Estimates from a network trained on simulations for known or invented materials (not simulated directly)

crystal & space group & method & remark & result \\
\hline
Nb3ZnIn7Ag6 & P63/mcm, No. 193 & ML-DFT (r2SCAN) & - & reflectivity for light of wavelength 550 nm 54 % \\
Y3TaO7 & P63/m & ML-r2SCAN + SOC & - & spin splitting of the conduction band 0 meV \\
Ba3CrO6 & P21/c, No. 14 & ML-DFT (r2SCAN) & - & bulk modulus B 85 GPa \\
amorphous As33S49Se18 & - & ML-r2SCAN+rVV10 & a learned potential made the glass & mean nearest-neighbour bond distance 2.30 Å \\
Hf4Zr3Al2Hg5Pd6 & P4/mmm, No. 123 & ML-DFT (r2SCAN) & - & reflectivity for light of wavelength 550 nm 52 % \\
LiTiSb3O10 & P42nm & ML-r2SCAN+U & - & density 5.8 g/cm³ \\
Zr2MoN3 & R-3m, No. 166 & ML-DFT (r2SCAN) & - & mean atomic volume 12 Å³ per atom \\
Ba2Sr4InGa2Au6 & C2, No. 5 & ML-DFT (r2SCAN) & - & stiffness coefficient c13 31 GPa \\